# Approximate values from a learned model for materials that may not exist (not simulated directly)

Calculations on a 1T-TaSe₂ contact to 1L SnO with ML-r2SCAN+rVV10 with HSE06 band edges (remark: this method failed a lab check) yield an electron injection barrier of 2.7 eV.
Calculations on a Sn(100) contact to 1L Bi₂Se₃ with ML-r2SCAN+rVV10 with HSE06 band edges (remark: this method failed a lab check) yield an electron injection barrier of -0.8 eV.
With ML-r2SCAN+rVV10 with HSE06 band edges, we obtain for monolayer SnS2 on ZrSiTe (remark: this method failed a lab check) an electron injection barrier of 0.3 eV.
With ML-r2SCAN+rVV10 with HSE06 band edges, we obtain for monolayer TiS3 on Ru(0001) (remark: this method failed a lab check) an electron injection barrier of 0.1 eV.
Calculations on a Pd(111) contact to 1L PtTe₂ with ML-r2SCAN+rVV10 with HSE06 band edges (remark: this method failed a lab check) yield an electron injection barrier of 1.0 eV.
With ML-r2SCAN+rVV10 with HSE06 band edges, we obtain for monolayer GaSe on TiN(110) (remark: this method failed a lab check) an electron injection barrier of 0.9 eV.
With ML-r2SCAN+rVV10 with HSE06 band edges, we obtain for monolayer Sb2Te3 on CoSi2(110) (remark: this method failed a lab check) an electron injection barrier of -0.1 eV.
With ML-r2SCAN+rVV10 with HSE06 band edges, we obtain for a Ni(100) contact to 1L MoS₂ (remark: this method failed a lab check) an electron injection barrier of 0.8 eV.
Calculations on an Os(101̄0) contact to 1L Bi₂Se₃ with ML-r2SCAN+rVV10 with HSE06 band edges (remark: this method failed a lab check) yield an electron injection barrier of -0.4 eV.
With ML-r2SCAN+rVV10 with HSE06 band edges, we obtain for a Cu(110) contact to 1L PbI₂ (remark: this method failed a lab check) an electron injection barrier of -0.2 eV.
Calculations on a Co(101̄0) contact to 1L PdSe₂ with ML-r2SCAN+rVV10 with HSE06 band edges (remark: this method failed a lab check) yield an electron injection barrier of 1.1 eV.
Calculations on a NiAl(110) contact to 1L arsenene with ML-r2SCAN+rVV10 with HSE06 band edges (remark: this method failed a lab check) yield an electron injection barrier of 0.7 eV.